1. amorphous Zr0.6Si0.4Te2 gate dielectric on tungsten disulfide monolayer: ML-r2SCAN with hybrid band edges (remark: a learned potential made the glass; this method failed a lab check) electron injection barrier 0.96 eV
2. amorphous Ta0.9Sc0.1O2.4 gate dielectric on 4H-SiC: ML-r2SCAN with hybrid band edges (remark: a learned potential made the glass; this method failed a lab check) electron injection barrier 0.37 eV
3. amorphous Ba0.7Al0.3O1.15 on monolayer MoS2: ML-r2SCAN with hybrid band edges (remark: a learned potential made the glass; this method failed a lab check) electron injection barrier 3.31 eV
4. amorphous Zr0.8Si0.2O2 on GaN: ML-r2SCAN with hybrid band edges (remark: a learned potential made the glass; this method failed a lab check) electron injection barrier 1.77 eV
5. amorphous In0.5Y0.5O1.29N0.14 gate dielectric on molybdenum disulfide monolayer: ML-r2SCAN with hybrid band edges (remark: a learned potential made the glass; this method failed a lab check) electron injection barrier 1.22 eV
6. amorphous In0.7Nb0.3O1.8 on 4H-SiC: ML-r2SCAN with hybrid band edges (remark: a learned potential made the glass; this method failed a lab check) electron injection barrier -1.41 eV
7. amorphous La0.6Y0.4O1.5 on 4H-SiC: ML-r2SCAN with hybrid band edges (remark: a learned potential made the glass; this method failed a lab check) electron injection barrier 0.00 eV
8. amorphous Ho0.8Zr0.2O1.6 on 4H-SiC: ML-r2SCAN with hybrid band edges (remark: a learned potential made the glass; this method failed a lab check; 4f levels left out) electron injection barrier 0.06 eV
9. amorphous LaO0.91N0.39 gate dielectric on molybdenum ditelluride monolayer: ML-r2SCAN with hybrid band edges (remark: a learned potential made the glass; this method failed a lab check) electron injection barrier 1.93 eV
10. amorphous Ta0.6Mg0.4Se1.9 gate dielectric on 4H-SiC: ML-r2SCAN with hybrid band edges (remark: a learned potential made the glass; this method failed a lab check) electron injection barrier 0.28 eV
11. amorphous Hf0.7N0.3O2.15 gate dielectric on Ge7Sn: ML-r2SCAN with hybrid band edges (remark: a learned potential made the glass; this method failed a lab check) electron injection barrier 2.50 eV
12. amorphous Hf0.7Ti0.3O1.71P0.19 gate dielectric on 4H-SiC: ML-r2SCAN with hybrid band edges (remark: a learned potential made the glass; this method failed a lab check) electron injection barrier 0.31 eV
13. amorphous Ge0.8Sc0.2O1.9 on SiGe: ML-r2SCAN with hybrid band edges, after melting in r2SCAN (remark: this method failed a lab check) electron injection barrier 0.96 eV
14. amorphous Ti0.8Sr0.2O1.8 gate dielectric on 3C-SiC: ML-r2SCAN with hybrid band edges (remark: a learned potential made the glass; this method failed a lab check) electron injection barrier 1.25 eV
15. amorphous AlO0.6N0.6 gate dielectric on molybdenum disulfide monolayer: ML-r2SCAN with hybrid band edges (remark: a learned potential made the glass; this method failed a lab check) electron injection barrier 1.75 eV
16. amorphous Sc0.6Ga0.4O1.5 on GaN: ML-r2SCAN with hybrid band edges (remark: a learned potential made the glass; this method failed a lab check) electron injection barrier 1.32 eV